Rough figures, taken from calculations and perturbed at random

rutile titanium dioxide [P42/mnm], copper hopping between interstitial positions, charge state +2, unpaired electrons: 1; approximate r2SCAN; [0 0 1] migration barrier: 0.13 eV
wurtzite zinc oxide [P63mc], zirconium hopping between interstitial positions, charge state +4; approximate r2SCAN (remark: In r2SCAN another form that isn't compact lies up to 0.4 eV below the one that the barrier counts from); migration barrier in the (0 0 1) plane: 1.66 eV